Surrogate-model predictions

Crystal	Symmetry	Case	Theory	Result
zinc-blende CdTe	-	Nb atom at an interstitial site, q = +3	ML-estimated r2SCAN	energy barrier for diffusion (excluding formation) 1.16 eV
Al2O3	R-3c	Cr migration by the interstitial mechanism, corundum, charge +1	surrogate HSE06	rate-limiting migration barrier 3.17 eV
zinc-blende AlAs	-	He atom at an interstitial site carrying total charge 0	surrogate r2SCAN	kinetic barrier to long-range diffusion 0.88 eV
Cu2O	Pn-3m	Zn interstitial carrying total charge +2, cuprite	ML-predicted HSE06	long-range migration barrier 0.33 eV
BN	-	mobile interstitial Pd with charge 0, zinc-blende	estimated r2SCAN	migration enthalpy 0.98 eV
Ga2O3	-	Ag_i [+2], β-phase	ML-estimated r2SCAN	migration enthalpy 0.3 eV
HfO2	P21/c	Si migration by the interstitial mechanism, monoclinic, charge 0	ML-r2SCAN	migration barrier 2.24 eV
YOF	R-3m	As migration by the interstitial mechanism, rhombohedral, charge +1	ML-HSE06	activation energy for migration 1.4 eV
TiO2	-	Ca_Ti + V_Ti complex in charge state -6, rutile	ML-r2SCAN	diffusion barrier 1.99 eV
La2O3	P-3m1	Au(i) carrying total charge +3, hexagonal	ML-r2SCAN	migration barrier 1.61 eV
bulk 2H-molybdenum disulfide	P6₃/mmc	vanadium hopping between interstitial positions, doubly positive	ML-estimated r²SCAN	migration barrier 1.38 eV
MgO	Fm-3m	migration of interstitial titanium, rock-salt, charge +1	estimated r2SCAN	kinetic barrier to long-range diffusion 0.95 eV